Estimated by a model fitted to DFT

4H SiC(10-10)/NaI(100) [Fm-3m] | surrogate r²SCAN+rVV10 | interface separation energy: 0.5 J/m2
Cu(001) on B-ended YB2(0001) (aluminium diboride structure) | surrogate r²SCAN+rVV10 (remark: this method has passed no lab check, and failed one on pairs that react) | work of interfacial separation per unit area: 4.5 J/m2
Rh(111) on top of rock salt-structured HfN(110) | surrogate r²SCAN+rVV10 (remark: this method has passed no lab check, and failed one on pairs that react) | work of interfacial separation per unit area: 4.5 J/m2
ErMg(110) [Pm-3m]/NdTe(100) [Fm-3m] | surrogate r²SCAN+rVV10 | interface separation energy: 1.4 J/m2
NaTmS2(10-14) [R-3m]/La2TiO5(100) [Pnma] | surrogate r²SCAN+rVV10 | interface separation energy: 1.1 J/m2
Cu2SiS3(010) [Cc]/ZrS2(0001) [P-3m1] | surrogate r²SCAN+rVV10 | interface separation energy: 0.2 J/m2
Al2O3(01-12) [R-3c]/CdAs2(100) [I4_122] | surrogate r²SCAN+rVV10 | interface separation energy: 0.7 J/m2
Gd2O3(110) [Ia-3]/Lu2O3(110) [Ia-3] | surrogate r²SCAN+rVV10 | interface separation energy: 2.8 J/m2
Cu3Au(111) on top of rock salt-structured KCl(001) | surrogate r²SCAN+rVV10 (remark: this method failed a lab check: a work of adhesion's change between two substrates) | work of interfacial separation per unit area: 0.4 J/m2
Ag2O3(010) [Fdd2]/MnTiO3(01-12) [R-3] | surrogate r²SCAN+rVV10 | interface separation energy: 2 J/m2
6H SiC(10-10)/AlGaN2(010) [Pmc2_1] [wurtzite (10-10)] | surrogate r²SCAN+rVV10 | interface separation energy: 4.3 J/m2
NiAl(110) [Pm-3m]/ZrRh3(111) [Pm-3m] | surrogate r²SCAN+rVV10 | interface separation energy: 4 J/m2